Learned estimates of DFT results for possibly hypothetical materials (not first-principles results)

Calculations on orthorhombic Ba2SiN2 (#64) with ML-r²SCAN yield an estimated band gap of 0.00 eV.
With ML-r2SCAN0, we obtain for NaCaNdF6 (P3) (remark: 4f levels left out) an estimated band gap of 7.71 eV.
With ML-r²SCAN, we obtain for Ba2Ru2Ga (Immm) an estimated band gap of 0.00 eV.
With ML-r²SCAN, we obtain for rhombohedral Ho4BiMgLiN7 (#160) (remark: 4f levels left out) an estimated band gap of 0.00 eV.
With ML-r²SCAN, we obtain for ScTa27As18P18 (Cm) an estimated band gap of 0.00 eV.
Calculations on BaSrMg2Sn2 (P-3m1) with ML-r²SCAN yield an estimated band gap of 0.00 eV.
Calculations on orthorhombic ordered CaHf0.125Ti1.875O5 (#58) with ML-r²SCAN yield an estimated band gap of 3.18 eV.
Calculations on tetragonal Ni2BaAs2 (#139) with ML-r2SCAN+rVV10 yield an estimated band gap of 0.00 eV.